# ML estimates for known or invented materials

Calculations on Ba3 Li8 Mg3 N12 Sn4 in C2/m with ML-r²SCAN yield an electronic contribution to the dielectric constant from r2SCAN of 5.71. With ML-r²SCAN, we obtain for Zr6MnAs2 in P-62m a compression modulus of 117 GPa.